# Neural-network predictions for possibly hypothetical materials

* BiGaO3/SrSnO3 on SrHf0.75Ti0.25O3(001): an ML model of a dielectric-dependent hybrid + spin-orbit coupling (remark: this method failed a lab check) electron barrier from the first layer into the second -0.13 eV
* junction between PbTiO3 and PbTi0.5Ge0.5O3 on a (001) SrTiO3 substrate: an ML model of a dielectric-dependent hybrid + spin-orbit coupling (remark: this method failed a lab check) electron barrier from the first layer into the second 0.64 eV
* Ba0.5Pb0.5TiO3/SrSnO3 on SrTiO3(001): an ML model of a dielectric-dependent hybrid + spin-orbit coupling (remark: this method failed a lab check) electron barrier from the first layer into the second 0.50 eV
* junction between LaYO3 and Ba0.5Sr0.5HfO3 on a (001) PbSn0.75Ti0.25O3 substrate: an ML model of a dielectric-dependent hybrid + spin-orbit coupling (remark: this method failed a lab check) electron barrier from the first layer into the second -1.39 eV
* BaTiO3/Ba0.5Ca0.5TiO3 on KTaO3(001): an ML model of a dielectric-dependent hybrid + spin-orbit coupling (remark: this method failed a lab check) electron barrier from the first layer into the second 0.06 eV
* junction between Sr0.5Pb0.5HfO3 and PbHfO3 on a (001) LaAl0.5Ga0.5O3 substrate: an ML model of a dielectric-dependent hybrid + spin-orbit coupling (remark: this method failed a lab check) electron barrier from the first layer into the second -0.80 eV
* β-Al1.25Ga0.75O3/β-Al1.5In0.5O3 on β-Al1.25In0.25Ga0.5O3(010): an ML model of a dielectric-dependent hybrid + spin-orbit coupling (remark: this method failed a lab check) electron barrier from the first layer into the second -0.56 eV
* BiScO3/Ba0.5Ca0.5Zr0.25Hf0.75O3 on SrZrO3(001): an ML model of a dielectric-dependent hybrid + spin-orbit coupling (remark: this method failed a lab check) electron barrier from the first layer into the second 1.37 eV
* junction between LaAl0.75Y0.25O3 and AgTaO3 on a (001) KTaO3 substrate: an ML model of a dielectric-dependent hybrid + spin-orbit coupling (remark: this method failed a lab check) electron barrier from the first layer into the second -2.37 eV
* junction between SrSnO3 and YScO3 on a (001) SrZr0.5Sn0.5O3 substrate: an ML model of a dielectric-dependent hybrid + spin-orbit coupling (remark: this method failed a lab check) electron barrier from the first layer into the second 2.93 eV
* BaTi0.75Ge0.25O3/SrSnO3 on SrSnO3(001): an ML model of a dielectric-dependent hybrid + spin-orbit coupling (remark: this method failed a lab check) electron barrier from the first layer into the second 0.20 eV
* junction between BaSn0.5Ge0.5O3 and BiScO3 on a (001) SrHfO3 substrate: an ML model of a dielectric-dependent hybrid + spin-orbit coupling (remark: this method failed a lab check) electron barrier from the first layer into the second 2.40 eV
* BaTiO3/K0.5Na0.5Nb0.5Sb0.5O3 on Ba0.5Pb0.5TiO3(001): an ML model of a dielectric-dependent hybrid + spin-orbit coupling (remark: this method failed a lab check) electron barrier from the first layer into the second 0.81 eV
* NaSbO3/CaZr0.75Ti0.25O3 on Ba0.5Sr0.5TiO3(001): an ML model of a dielectric-dependent hybrid + spin-orbit coupling (remark: this method failed a lab check) electron barrier from the first layer into the second 2.46 eV
* BaSn0.5Ti0.5O3/Ba0.5Ca0.5SnO3 on CsNbO3(001): an ML model of a dielectric-dependent hybrid + spin-orbit coupling (remark: this method failed a lab check) electron barrier from the first layer into the second -1.26 eV
* junction between KTa0.75Nb0.25O3 and Ba0.5Sr0.5TiO3 on a (001) BiScO3 substrate: an ML model of a dielectric-dependent hybrid + spin-orbit coupling (remark: this method failed a lab check) electron barrier from the first layer into the second 0.05 eV
* β-Al1.5In0.5O3/β-Al0.5In0.25Ga1.25O3 on β-Ga2O3(001): an ML model of a dielectric-dependent hybrid + spin-orbit coupling (remark: this method failed a lab check) electron barrier from the first layer into the second -0.59 eV
* K0.5Ag0.5Ta0.5Nb0.5O3/AgNbO3 on LaIn0.25Y0.75O3(001): an ML model of a dielectric-dependent hybrid + spin-orbit coupling (remark: this method failed a lab check) electron barrier from the first layer into the second -0.34 eV
* junction between NaSbO3 and BaTiO3 on a (001) Ba0.5Pb0.5TiO3 substrate: an ML model of a dielectric-dependent hybrid + spin-orbit coupling (remark: this method failed a lab check) electron barrier from the first layer into the second 1.16 eV
* junction between β-Al0.5In0.5GaO3 and β-Al0.75In0.25GaO3 on a (010) β-Ga2O3 substrate: an ML model of a dielectric-dependent hybrid + spin-orbit coupling (remark: this method failed a lab check) electron barrier from the first layer into the second 0.64 eV
* junction between β-(Al0.75Ga0.25)2O3 and β-Al0.75In0.25GaO3 on a (−201) β-AlGaO3 substrate: an ML model of a dielectric-dependent hybrid + spin-orbit coupling (remark: this method failed a lab check) electron barrier from the first layer into the second -0.78 eV
* junction between β-Al1.25In0.5Ga0.25O3 and β-Al1.25In0.25Ga0.5O3 on a (010) β-Al0.25In0.5Ga1.25O3 substrate: an ML model of a dielectric-dependent hybrid + spin-orbit coupling (remark: this method failed a lab check) electron barrier from the first layer into the second 0.25 eV
* junction between PbZrO3 and AgTaO3 on a (001) SrHf0.75Ti0.25O3 substrate: an ML model of a dielectric-dependent hybrid + spin-orbit coupling (remark: this method failed a lab check) electron barrier from the first layer into the second -0.34 eV
* junction between SrHf0.5Ti0.5O3 and YSc0.5In0.5O3 on a (001) KTa0.5Nb0.5O3 substrate: an ML model of a dielectric-dependent hybrid + spin-orbit coupling (remark: this method failed a lab check) electron barrier from the first layer into the second 1.83 eV